Output of a DFT surrogate for real and hypothetical materials:

A (10-11)-oriented surface of Bi3Cu2Sb3O14 (space group R-3m, no. 166) was studied in ML-r2SCAN meta-GGA, where its specific surface energy equals 0.97 J/m^2. Cr on Sn's site in K2MgSnSe4 (space group I-4) was studied in ML-HSE06 hybrid DFT (remark: further charges may be stable), where its (0/-) level relative to the valence band maximum equals 1.46 eV. In0.9375Ga0.0625P/Al0.5Ga0.5As0.5Sb0.5 on Ge(110) was studied in ML-HSE06 + spin-orbit coupling (remark: this method failed a lab check), where its conduction band offset (Al0.5Ga0.5As0.5Sb0.5 relative to In0.9375Ga0.0625P) equals 0.27 eV. Within ML-r2SCAN meta-GGA, MgCo2V2O8 (space group Pm) (temperature: 300) is found to have a direction-averaged phonon thermal conductivity of the isotopically pure crystal at room temperature from the Boltzmann transport equation with r2SCAN of 5.1 W/(m·K). A (010)-oriented surface of TiVF6 (space group P-1, no. 2) (from the bulk band edges) was studied in ML-HSE06 hybrid DFT, where its IP equals 5.77 eV. CuBeAlO3 (space group R3m) was studied in ML-r2SCAN meta-GGA, where its bulk elastic modulus equals 202 GPa. Within ML-r2SCAN meta-GGA, KRb3Na2Al2O6 (space group P-1, no. 2) is found to have an effective mass of a hole (m*_h) of 12.8 m_e. the Au (111) [Fm-3m]/Pb2O3 (10-1) [P2_1/c] contact was studied in ML-r2SCAN+rVV10 with HSE06 band edges (remark: this method failed a lab check), where its Schottky barrier to the conduction band equals 0.45 eV. Within ML-r2SCAN with HSE06 band edges, V_P in BaZnSi3P4 (space group P2_1/m, no. 11) (at the allowed chemical potentials that minimize its formation energy) (remark: further charges may be stable) is found to have a defect formation enthalpy with the Fermi energy at midgap of 1.74 eV. the a-HfO2/crystalline Zr3MoC4 interface, with 7 O/nm² at the interface was studied in ML-r2SCAN meta-GGA (remark: a learned potential made the glass), where its unrelaxed work of adhesion equals 2.65 J/m^2. La3ZnO6 (space group Cmc2_1, no. 36) was studied in ML-HSE06 hybrid DFT, where its predicted band-gap energy equals 0.12 eV. the β-Ga2O3 (001)–RhAs interface was studied in ML-r2SCAN meta-GGA, where its energy per unit interface area equals 1.62 J/m^2. Within ML-r2SCAN meta-GGA, Co3LaB24 (space group Im-3m) is found to have a bulk elastic modulus of 219 GPa. Li vacancy in Li4SeSO6 (space group P2/c) (in the growth that favours it most) was studied in ML-r2SCAN with HSE06 band edges (remark: further charges may be stable), where its defect formation enthalpy with the Fermi energy at midgap equals -0.12 eV. Within ML-r2SCAN meta-GGA, Ge6Mo5Ir5F2 (space group R-3, no. 148) is found to have a formation enthalpy of -0.47 eV/atom. Neutral V_O in Cr2(PO4)(P2O7) (space group C2/c, no. 15) (O-rich growth conditions) was studied in ML-r2SCAN+U, where its defect formation energy equals 1.95 eV.